compound & theory & remark & result \\
\hline
crystalline Ti3Ag on amorphous ZrO2 with 7 O/nm² between them & ML-r2SCAN & a learned potential made the glass & work of separation W$_{sep}$ without relaxation 3.79 J m-2 \\
amorphous Sb20Ir9S58Se13 & ML-r2SCAN+D3 & a learned potential made the glass & formation energy per atom (ΔE$_f$) -0.20 eV atom⁻¹ \\